Surrogate-model predictions

Formula	Method	Remark	W_sep [J/m2]
CuPd(110) on LaAlO3(11−20) (rhombohedral perovskite structure)	ML-predicted r2SCAN+rVV10	this method failed a lab check: a work of adhesion's change between two substrates	1.4
film of MoSi2(001) (I4/mmm) on ScPtSb(100) (F-43m)	ML-predicted r2SCAN+rVV10	this method failed a lab check: work of separation	2.4
film of YbPd(110) (Pm-3m) on Co(100) (Fm-3m)	ML-predicted r2SCAN+rVV10	-	2.7
film of Sr3As4(110) (Fdd2) on PbZrO3(001) (Pbam)	ML-predicted r2SCAN+rVV10	-	1
film of MoO2(010) (P2_1/c) on BaAg5(11-21) (P6/mmm)	ML-predicted r2SCAN+rVV10	-	1.1
Pnma Sr3GeO(100) on P41212 SiO2(100)	ML-predicted r2SCAN+rVV10	-	3.2
film of PtTe(0001) (R-3m) on Rb2O(110) (Fm-3m)	ML-predicted r2SCAN+rVV10	this method failed a lab check: work of separation	0.6
film of VRh3(100) (Pm-3m) on SrNb4O6(001) (P4/mmm)	ML-predicted r2SCAN+rVV10	-	2
film of PrHg(100) (Pm-3m) on TiRu(111) (Pm-3m)	ML-predicted r2SCAN+rVV10	-	3.8
P21/c Co2Al9(001) on Fm-3m MgSe(100)	ML-predicted r2SCAN+rVV10	this method failed a lab check: work of separation	0.8
film of YTaO4(010) (P2/c) on Mg2V2O7(001) (P-1)	ML-predicted r2SCAN+rVV10	-	1.9
Ta(110)/orthorhombic perovskite-type CaTiO3(100) interface	ML-predicted r2SCAN+rVV10	this method failed a lab check: a work of adhesion's change between two substrates	2.1
Fm-3m NdTe(100) on Pm-3m AuZn(100)	ML-predicted r2SCAN+rVV10	-	1.7
film of SrMg2N2(0001) (P-3m1) on BeSe(110) (F-43m)	ML-predicted r2SCAN+rVV10	-	0.4
film of Th(111) (Fm-3m) on HfRu(110) (Pm-3m)	ML-predicted r2SCAN+rVV10	-	3.2
I41/amd HfSiO4(100) on Fm-3m CsF(110)	ML-predicted r2SCAN+rVV10	-	0.8